Compound	Space group	Case	Functional	Surface energy γ [J m-2]
Ge₄SiO₄TeSe₅	C2	(001) surface plane	ML-r2SCAN	0.31
Mn13Ge2	P-3m1	(11-20) surface	ML-r2SCAN	1.44